(114)-oriented AgY3As2S2 surface (space group No. 115), from the bulk band edges by ML-r2SCAN+rVV10 -> ionisation energy 4.32 eV
(011)-oriented SeSb2O5 surface (space group No. 62), from the bulk band edges by ML-HSE06 -> ionisation energy 6.38 eV
lanthanum orthovanadate (LaVO4) (space group No. 141), (100) slab, from the bulk band edges by ML-HSE06 -> ionisation energy 8.38 eV
(10-10)-oriented HgZn2F6 surface (space group No. 162), from the bulk band edges by ML-r2SCAN -> ionisation energy 8.13 eV
CaAuF4 (space group I4/mcm), (213) surface, from the bulk band edges by ML-HSE06 -> ionisation energy 8.14 eV
(201)-oriented BiAsSe3 surface (space group No. 12), from the bulk band edges by ML-r2SCAN+rVV10 -> ionisation energy 5.41 eV
Al(NH3)2I3 (space group C2/m), (501) surface, from the bulk band edges by ML-HSE06 -> ionisation energy 6.07 eV
Ca2ZnFeO3As (space group P-1), (110) surface, from the bulk band edges by ML-HSE06 -> ionisation energy 4.07 eV